compound  space group  system  theory  remark  result
BL Ca2AlO3Br  -  -  ML-r²SCAN+rVV10  this method failed a lab check  separation energy per unit area 0.306 J/m²
SrBiAuTe3(10-1) surface  No. 11  from the bulk band edges  ML-HSE06  -  E_vac − E_VBM 4.23 eV
Na5BiO5(20-1) surface  No. 12  from the bulk band edges  ML-r²SCAN  -  E_vac − E_VBM 4.23 eV
ScN  P-6m2  N migration by the vacancy mechanism, path: the easiest  ML-r²SCAN on a learned potential's paths  -  diffusion barrier 2.57 eV